## GaN–amorphous Y0.7Si0.3O1.2N0.3 interface
ML-r2SCAN with hybrid band edges results
remark: a learned potential made the glass; this method failed a lab check
conduction band lineup (Y0.7Si0.3O1.2N0.3 measured from GaN): 1.83 eV

## GaAs–amorphous Hf0.8Y0.2O1.9 interface
ML-r2SCAN with hybrid band edges results
remark: a learned potential made the glass; this method failed a lab check
conduction band lineup (Hf0.8Y0.2O1.9 measured from GaAs): 2.07 eV

## amorphous Al1S1.09N0.27 on GaN
ML-r2SCAN with hybrid band edges results
remark: a learned potential made the glass; this method failed a lab check
conduction band lineup (Al1S1.09N0.27 measured from GaN): 1.82 eV

## MoS2 monolayer–amorphous Si0.1Hf0.9O2 interface
ML-r2SCAN with hybrid band edges results
remark: a learned potential made the glass; this method failed a lab check
conduction band lineup (Hf0.9Si0.1O2 measured from MoS2): 2.35 eV

## 4H-SiC–amorphous LaBO3 interface
ML-r2SCAN with hybrid band edges results
remark: a learned potential made the glass; this method failed a lab check
conduction band lineup (LaBO3 measured from 4H-SiC): 1.38 eV

## GaN–amorphous TiO interface
ML-r2SCAN with hybrid band edges results
remark: a learned potential made the glass; this method failed a lab check
conduction band lineup (TiO measured from GaN): 0.88 eV

## InGaSb2–amorphous Ta0.8Si0.2O2.06N0.23 interface
ML-r2SCAN with hybrid band edges results
remark: a learned potential made the glass; this method failed a lab check
conduction band lineup (Ta0.8Si0.2O2.06N0.23 measured from InGaSb2): 2.00 eV

## GaN–amorphous GeZnO3 interface
ML-r2SCAN with hybrid band edges results
remark: a learned potential made the glass; this method failed a lab check
conduction band lineup (GeZnO3 measured from GaN): 0.49 eV

## InAs–amorphous AlPO4 interface
ML-r2SCAN with hybrid band edges results
remark: a learned potential made the glass; this method failed a lab check
conduction band lineup (AlPO4 measured from InAs): 5.11 eV

## WS2 monolayer–amorphous Zr0.4Ti0.6O2 interface
ML-r2SCAN with hybrid band edges results
remark: a learned potential made the glass; this method failed a lab check
conduction band lineup (Ti0.6Zr0.4O2 measured from WS2): 0.41 eV

## amorphous Al0.8Mg0.2O1.4 on InAs
ML-r2SCAN with hybrid band edges results
remark: a learned potential made the glass; this method failed a lab check
conduction band lineup (Al0.8Mg0.2O1.4 measured from InAs): 3.48 eV

## 4H-SiC–amorphous Ga0.6Zr0.4O1.24N0.31 interface
ML-r2SCAN with hybrid band edges results
remark: a learned potential made the glass; this method failed a lab check
conduction band lineup (Ga0.6Zr0.4O1.24N0.31 measured from 4H-SiC): -0.17 eV